Machine-learning estimates for possibly hypothetical materials

When tetragonal Sr$_3$RhH$_4$O (P4/mmm, No. 123) is calculated with ML-HSE06+D3, the energy of formation is -1.03 eV/atom.
When orthorhombic ScCu$_7$As (Pmm2, No. 25) is calculated with ML-r²SCAN, the estimated band gap is 0.00 eV.